{"formula": "Ag2Ga2VRbS8", "sg": "Cc", "xc": "ML-r²SCAN+rVV10", "formation energy [eV atom⁻¹]": -0.70}